Nb$_3$Ti on top of a-HfSiO$_4$, with 7 interfacial O atoms per nm² was studied in ML-r2SCAN (remark: a learned potential made the glass), where its unrelaxed W$_{sep}$ equals 1.75 J/m². Ir$_3$Ag on top of a-ZrO$_2$, with 2 interfacial O atoms per nm² was studied in ML-r2SCAN (remark: a learned potential made the glass), where its unrelaxed W$_{sep}$ equals 2.04 J/m².